Formula, Space group, System, Method, Remark, Result
trigonal Fe₂Si₅Al(101̄2) surface, P31c, -, ML-RPBE, -, RPBE-calculated chlorine adsorption energy ΔE_Cl* -1.2 eV
amorphous Ge11As9Te80, -, -, ML-r2SCAN+D3, a learned potential made the glass, ΔE_f 0.1 eV/atom
cubic PuTaP₃(111) surface, Pm3̄m, -, ML-r2SCAN+rVV10, -, surface energy γ 1.2 J/m2
orthorhombic Sc₂Ag₂In₃, Cmcm, "neutral Vac_In, In-rich", ML-r2SCAN+rVV10, -, energy of formation 1.3 eV
cubic antiperovskite K₃OBr, -, -, ML-r²SCAN, -, bulk modulus K 23 GPa
orthorhombic AgNb₂O₆, Immm, -, ML-r²SCAN, -, E_f -2.2 eV/atom
amorphous La0.8Sc0.2O1.5 on 4H-SiC, -, -, ML-r2SCAN with hybrid band edges, a learned potential made the glass; this method failed a lab check, conduction-edge offset (barrier for electrons) 0.2 eV
Ba7Cl2F12, P-6, -, ML-r²SCAN, -, electron effective mass m* 0.7 m_0